Note: every value here is a machine-learned estimate of the named method's result; none was calculated or measured. Some random noise has been added.

[estimated hybrid DFT (HSE06)] The binding energy (positive if they attract) (between neutral defects) for the complex formed by substitutional C and an interstitial Ni atom in Ge is about 0.3 eV.
For a system consisting of a complex of one vacancy and one Ga and two S on adjoining lattice sites in diamond cubic silicon (Fd-3m, #227) (remark: all defects neutral), the estimated hybrid DFT (HSE06) total binding energy is 6.9 eV.
At the estimated DFT (r2SCAN) level, the interface segregation energy (lowest-energy interface site minus semiconductor bulk site) for Pt at an interstitial site at the plane of contact between Sn and Si(111) (remark: an idealized interface) is about -2.3 eV.
If you need the binding energy E_b for neutral defects (energy cost of separating the pair) for C on O's site next to Hf on Ge's site in alpha-quartz GeO2 (P3121), estimated hybrid DFT (HSE06) gives about -0.6 eV.
Going by estimated DFT (r2SCAN), the bulk-to-interface transfer energy (dopant energy at the best interface site minus that in the semiconductor) for the PtSi (MnP type)/Ge(110) heterointerface hosting a single Li interstitial (remark: an idealized interface) should be -1.05 eV.
The table lists the estimated hybrid DFT (HSE06) binding energy of the complex for neutral pair from neutral constituents (positive = bound) for Be replacing Ge complexed with Be replacing Si in zinc-blende Si0.5Ge0.5 (No. 216, chemically ordered alloy) as 0.5 eV.
The interfacial segregation energy (energy at the preferred interface site, taking the semiconductor interior as zero) for a substitutional Te atom at the Ge(110) face beneath a layer of Zr5Si3 (Mn5Si3 type) (remark: an idealized interface), according to estimated DFT (r2SCAN), is -2.67 eV.
At the estimated hybrid DFT (HSE06) level, the sequential binding energy (energy with which the preformed neutral cluster holds one further neutral interstitial) for the defect in Ge (germanium) made by adding Na at an interstitial site to a vacancy decorated with three Al on adjacent substitutional sites is 1.0 eV.
The short answer is that the estimated hybrid DFT (HSE06) binding energy (positive if they attract) (between neutral defects) for a pair made of silicon-site zinc and silicon-site sodium in zinc blende SiGe (an ordered alloy) is about 0.7 eV.
Result for the complex formed by Ga at the Si position and Fe at the Ge position in zinc-blende Si<sub>0.5</sub>Ge<sub>0.5</sub> (F-43m, chemically ordered alloy), estimated hybrid DFT (HSE06) level, E<sub>b</sub> (neutral pair from neutral constituents, positive = bound): 0.2 eV.
Evaluating the work of separation (relaxed, with the impurity staying on whichever surface gives the lower energy) for the interface between Sn(100) and W2C(111) containing 4.1e14 atoms/cm² of O (remark: not checked against measurements) with estimated DFT (r2SCAN) gives about 1.1 J m-2.
The estimated DFT (r2SCAN) result for the segregation energy per atom (most stable interface position minus a position inside the semiconductor) of an interstitial Co atom in the interfacial region of PtTe2/Si(110) (remark: an idealized interface) is -1.4 eV.
The short answer is that the estimated DFT (r2SCAN) relaxed work of separation for Sb(0001) on Ta-ended Ta2N(0001) with 0.67 ML of C where the two meet (remark: not checked against measurements) is 1.58 J m-2.
We report the estimated hybrid DFT (HSE06) full dissociation energy (cost of separating the cluster into a vacancy and individual dopants, all neutral) for the dopant-decorated vacancy NZn2V in diamond-cubic Ge (No. 227) as 3.68 eV.
The table lists the estimated hybrid DFT (HSE06) pair binding energy (neutral pair from neutral constituents, positive = bound) for copper at an interstitial site complexed with a niobium-on-titanium substitution in tetragonal SrTiO₃ as 0.4 eV.
Result for the Ti0.8B0.2O1.63N0.18/SiGe(001) interface with the C interstitial (remark: an idealized interface; a learned potential made the glass), estimated DFT (r2SCAN) level, dopant segregation energy (best interface site relative to the semiconductor interior, negative if the interface is preferred): about -0.70 eV.
Note on the ruthenium–bromine complex (Ru_Ge–Br_Ge) in diamond-cubic germanium: pair binding energy (neutral defects, > 0 is attractive) with estimated hybrid DFT (HSE06) is 1.7 eV.
Density functional theory with estimated hybrid DFT (HSE06) puts the binding energy Eb (energy released on pairing) for neutral pair from neutral constituents for Ba on Si's site next to interstitial Na in zinc-blende SiGe (F-43m, an ordered alloy) at 1.8 eV.
